Estimates, from a fitted model

ML-estimated bulk modulus [gigapascals]
FeNF6: 13.2
MnCr2N: 173
Ge0.25Si0.75C1.017Ga0.015: 208
AlInLaSb3: 55
TiHg0.05H0.95: 118
tetragonal FeI (space group P4_2/ncm): 20.7
Co2S3: 104
Sm3InTe6: 47.8
GaH3: 8.8
cubic Ga2Mg3O12Si3 (space group Ia-3d): 164
Cr0.9Fe0.1B2: 230
CrGeO6Sr2: 167
AuSb: 68
half-Heusler CdCuSb: 69
Cr7GaIn2O15: 208
Mo2O12S3: 19.3
Nd2MoSe6 (space group P212121): 59
Ru4Sb12Y: 100
I3Tl: 10.3
Cr2O: 190
Hf0.3Zr0.7: 97
I2MgS6: 14.8
HO2Zn: 54
hexagonal Be3Al1.92Cr0.08Si6O18 (space group P6/mcc): 176
Ti3SiN2: 216
PbMg2Dy4: 49.5
monoclinic Eu5O17Y5 (space group P2_1/c): 151
CoNdOSb: 95
Bi2CaCu2O8Zn2: 75
Sc0.85Hf0.15: 60
rhombohedral GaO2Pd (space group R-3m): 198
BPPt3: 210